Machine-learning estimates, not calculations

Crystal & System & Method & Remark & Position of the +2/+1 level above the VBM [eV] \\
\hline
3C-SiC & Cl on the C site next to a Ga_C substitution & ML-HSE06 & shallow levels aren't counted & 1.79 \\